Estimates from a network trained on simulations for possibly hypothetical materials.

ML-r2SCAN+rVV10 with HSE06 band edges gives fcc Cu(100)/wurtz-stannite AgCd2GaS4(010), fit 3 (remark: this method failed a lab check) a Schottky barrier Φ_n of 0.63 eV.

ML-r2SCAN+rVV10 with HSE06 band edges predicts that hexagonal Nb2AlC(0001)/cubic CeO2(111) (remark: this method failed a lab check) has a Schottky barrier Φ_n of 0.74 eV.

ML-r2SCAN+rVV10 with HSE06 band edges gives tetragonal TaO2(100)/hexagonal MnTe(0001) (remark: this method failed a lab check) a Schottky barrier Φ_n of 0.54 eV.

ML-r2SCAN+rVV10 with HSE06 band edges predicts that monoclinic NbSb2(20-1)/orthorhombic CuSbS2(001) (remark: this method failed a lab check) has a Schottky barrier Φ_n of 0.68 eV.

ML-r2SCAN+rVV10 with HSE06 band edges gives hexagonal Ti5Si3(10-10)/orthorhombic Rh2S3(100) (remark: this method failed a lab check) a Schottky barrier Φ_n of 0.42 eV.

ML-r2SCAN+rVV10 with HSE06 band edges gives tetragonal Ta2B(001)/cubic CaTe(100) (remark: this method failed a lab check) a Schottky barrier Φ_n of 0.12 eV.

ML-r2SCAN+rVV10 with HSE06 band edges predicts that tetragonal FePt(001)/marcasite-type OsSb2(010) (remark: this method failed a lab check) has a Schottky barrier Φ_n of 0.03 eV.

ML-r2SCAN+rVV10 with HSE06 band edges predicts that cubic FeNi3(110)/cubic CdS(110) (remark: this method failed a lab check) has a Schottky barrier Φ_n of 0.09 eV.